Surrogate-model predictions

We ran estimated HSE06 on Si on N's site next to interstitial Li in wurtzite AlN [P63mc] (remark: shallow levels aren't counted) and found that its +2/+1 charge-state transition energy above the VBM is 1.66 eV. When interstitial N in the first coordination shell of Zn at a site normally held by Hf in Hf0.5Zr0.5O2 in hafnia's polar orthorhombic form, with Hf and Zr in alternate (001) planes is calculated with ML-estimated HSE06 (remark: shallow levels aren't counted), the position of the +1/0 level above the VBM is 1.75 eV. When Sc substituting for Hf next to interstitial Be in ferroelectric orthorhombic HfO2 is calculated with ML-estimated HSE06 (remark: shallow levels aren't counted), the transition level above valence band (-1/-3) is 5.62 eV. When Cu on In's site next to K on In's site in zinc-blende InP is calculated with estimated HSE06 (remark: shallow levels aren't counted), the thermodynamic charge transition level (0/-1) from the valence band is 0.46 eV. We ran estimated HSE06 on N on O's site next to interstitial vanadium (V, which isn't a vacancy) in monoclinic ZrO2 [P21/c] (remark: shallow levels aren't counted) and found that its (-/2-) charge transition level above the VBM is 5 eV. We ran estimated HSE06 on Ti substituting for Al paired with a Mn interstitial in alpha-Al2O3 (remark: shallow levels aren't counted) and found that its location of ε(+5/+4) above the valence band edge is 0.23 eV. When a complex of substitutional Cl on the O sublattice and a Mo_Ga substitution in monoclinic Ga2O3 is calculated with estimated HSE06 (remark: shallow levels aren't counted), the transition level for +3/+2 relative to the VBM is 1.59 eV. We ran ML-estimated HSE06 on the C vacancy beside a Sc atom occupying a C site in 4H-SiC (remark: shallow levels aren't counted) and found that its transition level for +1/0 relative to the VBM is 1.78 eV. We ran ML-estimated hybrid DFT (HSE06) on the complex formed by a silicon dopant on an oxygen site and a vanadium interstitial in alpha-quartz GeO₂ (remark: shallow levels aren't counted) and found that its transition level above valence band (0/-1) is 4.38 eV. When La replacing a Ti atom next to a N interstitial in rutile TiO2 is calculated with ML-estimated HSE06 (remark: shallow levels aren't counted), the energy of the 0/-1 transition above the valence band top is 1.92 eV. We ran ML-predicted HSE06 on the Mg_Si-Y_Si complex in β-Si3N4 (remark: shallow levels aren't counted) and found that its -1/-2 level, VBM-referenced is 1.52 eV. We ran surrogate HSE06 on As substituting for Si adjacent to the Cu interstitial in alpha-quartz SiO2 (remark: shallow levels aren't counted) and found that its ε(+3/+2) referenced to the valence band edge is 0.39 eV.